Surrogate-model predictions (not first-principles results)

Calculations on La6Pr7ScNb8O44 [C2] with ML-r²SCAN yield a static permittivity of 22.
Calculations on SiO₂/HfO₂ (amorphous, oxide dipole layer with Ca/Tm = 50/50) with ML-r²SCAN (remark: a learned potential made the glass; this method failed a lab check; the HfO2 is largely crystalline) yield a threshold shift of -0.60 V.
With ML-r²SCAN, we obtain for Ge and Ca on each other's sites in CaGeO3 [P-1] (charge: 0) an energy to exchange two nearby atoms of 3.3 eV.
Calculations on hexagonal Ca₃(BO₃)As [P6₃/mmc] with ML-r²SCAN yield a mean lattice thermal conductivity with one isotope of each element at 300 K by the Boltzmann equation in r2SCAN of 3.2 W/(m K).